Learned estimates of DFT results for materials that may not exist (not calculations).

With ML-r²SCAN, we obtain for Hf2Co5GeB2 (space group P4/mbm) a plasma energy ħω_p of 2.8 eV.